Surrogate-model predictions

crystal  method  remark  work of separation [J m⁻²]
film of tetragonal AgIn5Se8 (001) on hexagonal YCuO2 (11-22)  estimated r²SCAN+rVV10  -  0.8
film of tetragonal Ni2B (101) on rhombohedral As (0001)  estimated r²SCAN+rVV10  -  1.9
film of WC-type MoP (10-11) on tetragonal TiAl (110)  estimated r²SCAN+rVV10  -  4
film of rock-salt NdTe (100) on monoclinic ZrO2 (110)  estimated r²SCAN+rVV10  this method failed a lab check: work of separation  1